Estimated by a model fitted to DFT

estimated r²SCAN+rVV10 predicts that the cubic InTe(111)/hexagonal Pt<sub>2</sub>Si<sub>3</sub>(0001) interface has a work of separation per unit area of 1.46 J/m^2.

estimated r²SCAN+rVV10 gives P63/mmc TiSe(10-10) on P63/mmc Mg(10-10) a work of separation per unit area of 0.93 J/m^2.

estimated r²SCAN+rVV10 gives the cubic Pd(110)/hexagonal Be(0001) interface a work of separation per unit area of 4.2 J/m^2.

estimated r²SCAN+rVV10 gives the cubic Fe(110)/orthorhombic HfSi<sub>2</sub>(021) interface a work of separation per unit area of 3.84 J/m^2.

estimated r²SCAN+rVV10 gives the orthorhombic WTe<sub>2</sub>(001)/orthorhombic TaB(010) interface a work of separation per unit area of 2.09 J/m^2.

estimated r²SCAN+rVV10 gives the cubic V<sub>3</sub>Ge(110)/orthorhombic CaZrO<sub>3</sub>(001) interface (remark: this method failed a lab check: work of separation) a work of separation per unit area of 2.27 J/m^2.

estimated r²SCAN+rVV10 gives CuZn(110)/spinel-type ZnGa<sub>2</sub>O<sub>4</sub>(001) (remark: this method failed a lab check: a work of adhesion's change between two substrates) an interface separation energy of 1.06 J/m^2.

estimated r²SCAN+rVV10 gives the hexagonal GaN(11-20)/tetragonal NiSi<sub>3</sub>P<sub>4</sub>(101) interface a work of separation per unit area of 1.59 J/m^2.

estimated r²SCAN+rVV10 gives the hexagonal Zn(0001)/tetragonal Sr<sub>3</sub>Ti<sub>2</sub>O<sub>7</sub>(001) interface (remark: this method failed a lab check: work of separation) a work of separation per unit area of 0.77 J/m^2.

estimated r²SCAN+rVV10 gives the tetragonal SrNb<sub>4</sub>O<sub>6</sub>(001)/hexagonal VB<sub>2</sub>(10-12) interface a work of separation per unit area of 2.77 J/m^2.

estimated r²SCAN+rVV10 gives the tetragonal TaNi<sub>2</sub>(110)/trigonal Ti<sub>2</sub>O(10-10) interface a work of separation per unit area of 4.81 J/m^2.

estimated r²SCAN+rVV10 predicts that C2/m Ta2Te3(20-1) on P-3m1 Ta2C(0001) has a work of separation per unit area of 1.7 J/m^2.

estimated r²SCAN+rVV10 gives the cubic HoAs(100)/orthorhombic ThSe<sub>2</sub>(100) interface (remark: this method failed a lab check: work of separation) a work of separation per unit area of 0.58 J/m^2.

estimated r²SCAN+rVV10 gives P-3m1 Ti2O(01-11) on Cmcm YSi(111) a work of separation per unit area of 2.4 J/m^2.

estimated r²SCAN+rVV10 predicts that the rhombohedral KErS<sub>2</sub>(0001)/orthorhombic CaSO<sub>4</sub>(100) interface has a work of separation per unit area of 0.28 J/m^2.

estimated r²SCAN+rVV10 gives Cd(0001)/Nb-terminated 211 MAX-type Nb<sub>2</sub>AlC(0001) (remark: this method has passed no lab check, and failed one on pairs that react) an interface separation energy of 3.26 J/m^2.

estimated r²SCAN+rVV10 predicts that the trigonal MgBr<sub>2</sub>(0001)/monoclinic Bi<sub>2</sub>Ti<sub>4</sub>O<sub>11</sub>(201) interface has a work of separation per unit area of 0.2 J/m^2.

estimated r²SCAN+rVV10 predicts that the tetragonal La<sub>2</sub>O<sub>2</sub>Te(103)/tetragonal LaCuOSe(100) interface has a work of separation per unit area of 0.97 J/m^2.

estimated r²SCAN+rVV10 gives the tetragonal ZnSiAs<sub>2</sub>(100)/cubic KMgF<sub>3</sub>(100) interface a work of separation per unit area of 0.25 J/m^2.

estimated r²SCAN+rVV10 gives the cubic DyH<sub>2</sub>(111)/cubic V<sub>3</sub>Sn(111) interface a work of separation per unit area of 2.61 J/m^2.

estimated r²SCAN+rVV10 gives the hexagonal NbB<sub>2</sub>(10-11)/cubic Cr<sub>3</sub>Si(100) interface a work of separation per unit area of 4.17 J/m^2.

estimated r²SCAN+rVV10 predicts that Fm-3m YB12(111) on Pmmn Cu3Ge(100) has a work of separation per unit area of 3.15 J/m^2.

estimated r²SCAN+rVV10 predicts that the rhombohedral Ni<sub>3</sub>S<sub>2</sub>(01-12)/tetragonal BaTe<sub>2</sub>(112) interface (remark: this method failed a lab check: work of separation) has a work of separation per unit area of 1.41 J/m^2.

estimated r²SCAN+rVV10 predicts that the monoclinic NbAs<sub>2</sub>(001)/orthorhombic As<sub>2</sub>SO<sub>6</sub>(001) interface (remark: this method failed a lab check: work of separation) has a work of separation per unit area of 1.16 J/m^2.

estimated r²SCAN+rVV10 predicts that the trigonal SiTe<sub>2</sub>(01-11)/cubic PtIn<sub>2</sub>(110) interface has a work of separation per unit area of 1.04 J/m^2.

estimated r²SCAN+rVV10 predicts that the cubic NiSi<sub>2</sub>(111)/cubic LaSn<sub>3</sub>(111) interface has a work of separation per unit area of 1.7 J/m^2.

estimated r²SCAN+rVV10 predicts that the trigonal Ti<sub>2</sub>O(10-10)/cubic HfC(100) interface has a work of separation per unit area of 3.35 J/m^2.

estimated r²SCAN+rVV10 gives the cubic Pd(111)/trigonal SiTe<sub>2</sub>(0001) interface a work of separation per unit area of 2.23 J/m^2.

estimated r²SCAN+rVV10 gives the tetragonal Hf<sub>3</sub>Si<sub>2</sub>(100)/tetragonal W<sub>5</sub>Si<sub>3</sub>(110) interface a work of separation per unit area of 4.4 J/m^2.

estimated r²SCAN+rVV10 gives the hexagonal V<sub>2</sub>GaC(0001)/trigonal CaMg<sub>2</sub>As<sub>2</sub>(10-11) interface (remark: this method failed a lab check: work of separation) a work of separation per unit area of 2 J/m^2.

estimated r²SCAN+rVV10 predicts that the cubic LaCd(111)/tetragonal In(110) interface has a work of separation per unit area of 2.11 J/m^2.

estimated r²SCAN+rVV10 predicts that the tetragonal Ta<sub>5</sub>Si<sub>3</sub>(101)/orthorhombic Ge<sub>2</sub>ON<sub>2</sub>(100) interface (remark: this method failed a lab check: work of separation) has a work of separation per unit area of 3.59 J/m^2.